Estimated by a model fitted to DFT

[surrogate HSE06] alpha-quartz SiO2, substitutional Zr on the Si site immediately neighbouring Na substituting for Si: binding energy (positive if they attract) (Na_Si(-1) + Zr_Si(0) → Na_Si–Zr_Si(-1)) = 1.39 eV
[ML-predicted HSE06] litharge-type SnO, N in interstitial configuration carrying total charge -3: migration barrier = 1.24 eV
[ML-predicted HSE06] fluorite CaF2, Al-on-Ca substitution adjacent to P occupying one Ca site (remark: shallow levels aren't counted): location of ε(0/-2) above the valence band edge = 7.46 eV
[ML-HSE06] 4H-SiC (P63mc), 1NN complex of the Mn_C substitutional defect with Al substituting for Si: binding energy associated with Al_Si(-1) + Mn_C(+1) → Al_Si–Mn_C(0) = 0.92 eV
[ML-HSE06] c-BN, complex of S substituting for N and a Cu interstitial: E_B (neutral) = 2.29 eV
[ML-HSE06] sapphire (Al2O3), complex of a Ga atom occupying an Al site and substitutional N on the O sublattice (remark: shallow levels aren't counted): transition level above valence band (0/-1) = 2.84 eV
[ML-estimated HSE06] zinc-blende GaAs, single Li atom replacing Ga paired with the C_As substitutional defect at nearest-neighbour distance: complex binding energy for total charge -2 = -0.14 eV
[estimated HSE06] zinc-blende GaSb, Se_Sb substitution paired with a Si atom occupying a Ga site: equilibrium binding energy at the valence band's top = -0.37 eV
[ML-HSE06] wurtzite GaN (P63mc), silicon substituting for nitrogen paired with a missing nitrogen atom (remark: shallow levels aren't counted): charge transition level (0/-1) below the conduction band minimum = 0.01 eV
[ML-HSE06] bixbyite In2O3, complex of Al replacing an In atom and Be at an In site: binding energy for E_F pinned at the conduction band's bottom = -0.04 eV
[estimated HSE06] polar orthorhombic HfO2, K_Hf-Mg_Hf complex: defect-pair binding energy for K_Hf(-3) + Mg_Hf(-2) → K_Hf–Mg_Hf(-5) = -0.65 eV
[surrogate r2SCAN] Pt, He interstitial, fcc: migration enthalpy = 0.56 eV
[ML-predicted HSE06] germanium, one Mn atom in place of a host Ge atom directly beside the H interstitial (remark: shallow levels aren't counted): E_C − ε(+1/0) = 0.69 eV
[surrogate HSE06] β-Si3N4, interstitial H and one Fe atom in place of a host Si atom on neighbouring sites: association energy for Fe_Si(-2) + H_i(-1) → Fe_Si–H_i(-3) = -0.56 eV
[ML-HSE06] wurtzite AlN, K_Al-K_Al complex (remark: shallow levels aren't counted): transition level above valence band (-1/-2) = 2.16 eV
[ML-HSE06] β-Ga2O3, Ca_Ga substitution next to Mo replacing a Ga atom: fixed-charge binding energy for Ca_Ga(-1) + Mo_Ga(+3) → Ca_Ga–Mo_Ga(+2) = 1.31 eV
[ML-HSE06] wurtzite BeO, 1NN complex of a single O interstitial with a single La atom replacing Be: pair binding energy for a Fermi level at the conduction band's bottom = 2.3 eV
[ML-estimated r2SCAN] SnO2 (P42/mnm), interstitial Mn with charge 0, rutile: migration enthalpy = 0.3 eV
[ML-estimated HSE06] C-type Y2O3, nearest-neighbour pair of a single Cd atom replacing Y and one Hf atom in place of a host Y atom: binding energy (positive if they attract) (Cd_Y(+1) + Hf_Y(+1) → Cd_Y–Hf_Y(+2)) = 0.02 eV
[ML-HSE06] sinoite (Si2N2O), Be on Si's site next to N on O's site (remark: shallow levels aren't counted): E(+1/0) − E_VBM = 1.19 eV
[estimated HSE06] monoclinic ZrO2, Nb substituting for Zr beside Nb on the Zr site: pair binding energy at total charge -1 = 0.15 eV
[surrogate r2SCAN] Cu (Fm-3m), Sc hopping via vacancies, fcc, on Cu's site, paired with a vacancy of Cu: diffusion barrier = 0.85 eV
[surrogate HSE06] HfZrO4 (Pc), P substituting for Zr paired with Si replacing a Zr atom, an ordered alloy: binding energy (positive if they attract) (P_Zr(-3) + Si_Zr(0) → P_Zr–Si_Zr(-3)) = 0.74 eV
[ML-estimated HSE06] zinc-blende SiGe, Bi substituting for Ge paired with an extra, interstitial Be atom, an ordered alloy: binding energy for E_F pinned at the conduction band's bottom = 0.31 eV
[estimated HSE06] zinc-blende GaP (F-43m), Si_Ga-Ti_Ga complex: binding energy (attraction positive) for Si_Ga(+1) + Ti_Ga(0) → Si_Ga–Ti_Ga(+1) = 0.06 eV
[surrogate r2SCAN] Sc2O3 (Ia-3), S migration by the interstitial mechanism, bixbyite, charge +2: energy barrier for diffusion (excluding formation) = 1.86 eV
[ML-HSE06] 2H-MoS2, substitutional Nb on the Mo site next to a single Ti atom replacing Mo (remark: shallow levels aren't counted): transition level above valence band (-2/-3) = 1.14 eV
[ML-predicted HSE06] diamond cubic Si, interstitial Li paired with an interstitial Li atom at nearest-neighbour distance (remark: shallow levels aren't counted): +2/0 thermodynamic level (from VBM) = 0.96 eV
[ML-predicted r2SCAN] TiN, Sc on the Ti site paired with a Ti vacancy, rock-salt: long-range migration barrier = 3.86 eV
[ML-HSE06] rutile GeO2, interstitially diffusing Fe with charge 0: energy barrier for diffusion (excluding formation) = 0.34 eV
[ML-predicted HSE06] zinc-blende InP (F-43m), C atom at an interstitial site beside Zn replacing an In atom: binding energy associated with Zn_In(-1) + C_i(0) → Zn_In–C_i(-1) = 0.45 eV
[ML-predicted HSE06] C (Fd-3m), Ba_C-K_i complex (remark: shallow levels aren't counted): energy of the +2/+1 transition above the valence band top = 0.28 eV